{"compound": "Sc3PdAu2In3", "space_group": "P-62m", "method": "ML-r²SCAN", "reflectivity at 633 nm [%]": 57}